ML-r²SCAN+rVV10 gives amorphous C59Al27Zr11Nb3 oxide (remark: a learned potential made the glass) a formation energy of -2.64 eV/atom.
ML-r²SCAN+rVV10 predicts that amorphous Si86N14 at 2.263 g/cm³ (remark: a learned potential made the glass) has a formation energy of 0.03 eV/atom.
ML-r²SCAN+rVV10 gives amorphous tellurium germanium oxide (Te₀.₇₁Ge₀.₂₉O₂) (remark: a learned potential made the glass) a formation energy of -1.27 eV/atom.
ML-r²SCAN+rVV10 predicts that amorphous Ta39Ge34Si27 oxide (remark: a learned potential made the glass) has a formation energy of -2.58 eV/atom.
ML-r²SCAN+rVV10 predicts that a-HfAlON (33.6 at.% Hf, 6.9 at.% Al, 23.8 at.% O and 35.7 at.% N) (remark: a learned potential made the glass) has a formation energy of -2.43 eV/atom.
ML-r²SCAN+rVV10 predicts that a-IGZO (Ga:In:Zn = 40:31:29) (remark: a learned potential made the glass) has a formation energy of -1.81 eV/atom.
ML-r²SCAN+rVV10 predicts that amorphous Zr71Sr19Sn10 oxide (remark: a learned potential made the glass) has a formation energy of -3.42 eV/atom.
ML-r²SCAN+rVV10 gives amorphous silicon magnesium boron aluminum oxide (Mg/(Si+Mg+B+Al) = 0.2, B/(Si+Mg+B+Al) = 0.15, Al/(Si+Mg+B+Al) = 0.14) (remark: a learned potential made the glass) a formation energy of -2.94 eV/atom.
ML-r²SCAN+rVV10 predicts that a-SiCaON (39.7 at.% Si, 1.7 at.% Ca, 13.5 at.% O and 45.1 at.% N) (remark: a learned potential made the glass) has a formation energy of -1.46 eV/atom.
ML-r²SCAN+rVV10 predicts that amorphous Ti-Sb-Ga alloy (14 at.% Sb and 3 at.% Ga, balance Ti) (remark: a learned potential made the glass) has a formation energy of -0.18 eV/atom.
ML-r²SCAN+rVV10 gives amorphous Si76Ca14Co10 oxynitride with 32% N (remark: a learned potential made the glass) a formation energy of -2.30 eV/atom.
ML-r²SCAN+rVV10 gives a-SiC₁.₂₃₇N₀.₃₉₅ (2.234 g/cm3) (remark: a learned potential made the glass) a formation energy of 0.18 eV/atom.
ML-r²SCAN+rVV10 gives amorphous hafnium zirconium titanium boron oxide (Zr/(Hf+Zr+Ti+B) = 0.23, Ti/(Hf+Zr+Ti+B) = 0.21, B/(Hf+Zr+Ti+B) = 0.11) (remark: a learned potential made the glass) a formation energy of -3.50 eV/atom.
ML-r²SCAN+rVV10 gives amorphous Hf41La26Al17Si16 oxide (remark: a learned potential made the glass) a formation energy of -3.56 eV/atom.
ML-r2SCAN gives amorphous Ta-P-Sn-W alloy (30 at.% P, 18 at.% Sn and 14 at.% W, balance Ta) (remark: a learned potential made the glass) a formation energy of -0.12 eV/atom.
ML-r²SCAN+rVV10 gives amorphous B77Sc14Ta9 oxide (remark: a learned potential made the glass) a formation energy of -2.76 eV/atom.
ML-r2SCAN gives amorphous Co59B15Nb17Fe9 (remark: a learned potential made the glass) a formation energy of 0.00 eV/atom.
ML-r²SCAN+rVV10 gives amorphous As8Se31S53Te8 (remark: a learned potential made the glass) a formation energy of 0.10 eV/atom.
ML-r²SCAN+rVV10 predicts that amorphous aluminum titanium zirconium bismuth oxide (Ti/(Al+Ti+Zr+Bi) = 0.39, Zr/(Al+Ti+Zr+Bi) = 0.1, Bi/(Al+Ti+Zr+Bi) = 0.06) (remark: a learned potential made the glass) has a formation energy of -3.21 eV/atom.
ML-r²SCAN+rVV10 gives amorphous tantalum silicon aluminum oxide (Si/(Ta+Si+Al) = 0.15, Al/(Ta+Si+Al) = 0.1) (remark: a learned potential made the glass) a formation energy of -3.02 eV/atom.
ML-r²SCAN+rVV10 predicts that amorphous Zn38Fe31Pb31 oxide (remark: a learned potential made the glass) has a formation energy of -1.63 eV/atom.
ML-r²SCAN+rVV10 gives amorphous silicon calcium phosphorus oxide (Ca/(Si+Ca+P) = 0.25, P/(Si+Ca+P) = 0.24) (remark: a learned potential made the glass) a formation energy of -2.95 eV/atom.
ML-r²SCAN+rVV10 gives amorphous indium silicon germanium oxide (Si/(In+Si+Ge) = 0.23, Ge/(In+Si+Ge) = 0.06) (remark: a learned potential made the glass) a formation energy of -2.08 eV/atom.
ML-r²SCAN+rVV10 predicts that a-SiTeON (23.8 at.% Si, 11.7 at.% Te, 51.6 at.% O and 12.9 at.% N) (remark: a learned potential made the glass) has a formation energy of -2.06 eV/atom.
ML-r²SCAN+rVV10 gives amorphous Ca₇Nb₃ alloy (2.487 g/cm3) (remark: a learned potential made the glass) a formation energy of 0.32 eV/atom.
ML-r²SCAN+rVV10 gives amorphous indium aluminum zinc oxide (Al/(In+Al+Zn) = 0.23, Zn/(In+Al+Zn) = 0.1) (remark: a learned potential made the glass) a formation energy of -2.09 eV/atom.
ML-r²SCAN+rVV10 gives amorphous Ge60Al20Ga10Zn10 oxide (remark: a learned potential made the glass) a formation energy of -2.00 eV/atom.
ML-r²SCAN+rVV10 gives amorphous aluminum barium silicon titanium oxide (Ba/(Al+Ba+Si+Ti) = 0.2, Si/(Al+Ba+Si+Ti) = 0.2, Ti/(Al+Ba+Si+Ti) = 0.07) (remark: a learned potential made the glass) a formation energy of -3.22 eV/atom.
ML-r²SCAN+rVV10 gives a-GeAlON (36.6 at.% Ge, 2.3 at.% Al, 29.9 at.% O and 31.2 at.% N) (remark: a learned potential made the glass) a formation energy of -1.00 eV/atom.
ML-r²SCAN+rVV10 predicts that amorphous boron phosphorus oxide (B₀.₉₂P₀.₀₈O₁.₅₈) (remark: a learned potential made the glass) has a formation energy of -2.53 eV/atom.
ML-r²SCAN+rVV10 predicts that amorphous hafnium zirconium tantalum aluminum oxide (Zr/(Hf+Zr+Ta+Al) = 0.21, Ta/(Hf+Zr+Ta+Al) = 0.19, Al/(Hf+Zr+Ta+Al) = 0.06) (remark: a learned potential made the glass) has a formation energy of -3.54 eV/atom.
ML-r2SCAN predicts that amorphous Fe-Al-B-Nb alloy (14 at.% Al, 13 at.% B and 8 at.% Nb, balance Fe) (remark: a learned potential made the glass) has a formation energy of 0.00 eV/atom.